A fitted model's guesses for real and hypothetical materials:

NdPt2(110)/CaUO4(10-11)
functional: ML-r²SCAN+rVV10 with HSE06 band edges
remark: this method failed a lab check; 4f levels left out
electron barrier height: 0.53 eV

Co2FeAl(110)/MgGeN2(010), coincidence cell 2
functional: ML-r²SCAN+rVV10 with HSE06 band edges
remark: this method failed a lab check
electron barrier height: 1.79 eV